Estimates for ideal, clean interfaces

cubic PbF₂(110) covered by monoclinic TiS₃(001) / ML-estimated r2SCAN+rVV10 / work of separation W_sep 0.29 J/m²
tetragonal GeO₂(100) covered by orthorhombic Cr₃C₂(101) / ML-estimated r2SCAN+rVV10 (remark: this method failed a lab check: work of separation) / work of separation W_sep 2.68 J/m²
rhombohedral KSmS₂(101̄4) covered by α-Al(111) / ML-estimated r2SCAN+rVV10 (remark: this method failed a lab check: work of separation) / work of separation W_sep 0.66 J/m²
Fm-3m YH2(111) on P63/mmc BaAgSb(0001) / ML-estimated r2SCAN+rVV10 (remark: this method failed a lab check: work of separation) / work of separation W_sep 0.34 J/m²
Pm-3m NbIr3(110) on Cmce LaOS(201) / ML-estimated r2SCAN+rVV10 (remark: this method failed a lab check: work of separation) / work of separation W_sep 2.31 J/m²
cubic ZrO₂(110) covered by cubic Laves phase HfMo₂(110) / ML-estimated r2SCAN+rVV10 (remark: this method failed a lab check: work of separation) / work of separation W_sep 2.84 J/m²
rhombohedral ZnSnF₆(011̄2) covered by D0a Cu₃Al(100) / ML-estimated r2SCAN+rVV10 (remark: this method failed a lab check: work of separation) / work of separation W_sep 0.5 J/m²
R-3m LaSb5O12(10-14) on Pnma GeS(001) / ML-estimated r2SCAN+rVV10 / work of separation W_sep 1.18 J/m²
trigonal SrMg₂Bi₂(0001) covered by tetragonal Ni₃P(110) / ML-estimated r2SCAN+rVV10 (remark: this method failed a lab check: work of separation) / work of separation W_sep 1.49 J/m²
bct In(110) covered by orthorhombic Zr₃AlN(001) / ML-estimated r2SCAN+rVV10 / work of separation W_sep 2.15 J/m²
cubic LiI(100) covered by rhombohedral KErTe₂(101̄1) / ML-estimated r2SCAN+rVV10 / work of separation W_sep 0.28 J/m²
orthorhombic Ag₃AsS₄(010) covered by rhombohedral SmSI(0001) / ML-estimated r2SCAN+rVV10 / work of separation W_sep 0.22 J/m²
rutile-structured SiO₂(110) covered by RuAl(110) / ML-estimated r2SCAN+rVV10 (remark: this method failed a lab check: a work of adhesion's change between two substrates) / work of separation W_sep 0.99 J/m²
I4/mmm MoSi2(110) on Fm-3m Pt(110) / ML-estimated r2SCAN+rVV10 / work of separation W_sep 4.87 J/m²
P-6m2 ZrTe(10-10) on Pm-3m YbHg(110) / ML-estimated r2SCAN+rVV10 / work of separation W_sep 1.34 J/m²
scheelite-type CaZnF₄(001) covered by cubic RbI(100) / ML-estimated r2SCAN+rVV10 / work of separation W_sep 0.41 J/m²